Formula  Symmetry  Functional  AU
Mn2NbCo2RhSe  Cm  ML-DFT-r2SCAN  0.92
Ti4RhAu2  R-3m  ML-DFT-r2SCAN  0.60
AuCu3Ca2Ge4  P-4m2  ML-DFT-r2SCAN  0.180
Bi4ZnNi3La2  P-4m2  ML-DFT-r2SCAN  0.32
GaInNa6O8  Pmm2  ML-DFT-r2SCAN  0.31
Ru2Ni2Cu4CoBa3  P4mm  ML-DFT-r2SCAN  2.50
IrLa3C4  C2/m  ML-DFT-r2SCAN  4.2
AgMn2Zn3  P4/mmm  ML-DFT-r2SCAN  3.0
ScAlCuIrAu2  Cm  ML-DFT-r2SCAN  1.73
Fe4YAs3  P4/mmm  ML-DFT-r2SCAN  1.03
P2SeO7  Pa-3  ML-DFT-r2SCAN  1.33
BNiRh2Zn  Imm2  ML-DFT-r2SCAN  0.82
Y3Ga5S12  P21/m  ML-DFT-r2SCAN  0.55
Te3Ge4P6  P21/m  ML-DFT-r2SCAN  2.23
CrMn3Se6  R-3  ML-DFT-r2SCAN  0.226
U6Pd2Te  Fm-3m  ML-DFT-r2SCAN  0.221
TaAl4Pt  P4/mmm  ML-DFT-r2SCAN  1.02
Ir3NiSr4O12  P-1  ML-r2SCAN+U  0.30
Ag8Cu  I4/mmm  ML-DFT-r2SCAN  1.54
GaAg5Sr6  Immm  ML-DFT-r2SCAN  0.083
AuHf3  P4/mmm  ML-DFT-r2SCAN  0.85
Rb4UO2(CO3)3  Cc  ML-DFT-r2SCAN  0.55
Nb2NiS6  C2/m  ML-r2SCAN+rVV10  5.4
Fe4Pd2LaCa  Amm2  ML-DFT-r2SCAN  0.49
Au2Pt3Pd3Al2Ba2  P1  ML-DFT-r2SCAN  0.57
MoPrC2  Pnma  ML-DFT-r2SCAN  0.148
In2Ca3O6  P1  ML-DFT-r2SCAN  0.37
Ag9In3Sc6Mg4Ca2  P-4m2  ML-DFT-r2SCAN  1.07
LaSi4Ge  Cmmm  ML-DFT-r2SCAN  0.94
Zn4PdNiLa2  Amm2  ML-DFT-r2SCAN  2.06
AlInPd2Te4  I-4  ML-r2SCAN+rVV10  3.3
Y3In4Al7  C2/m  ML-DFT-r2SCAN  0.69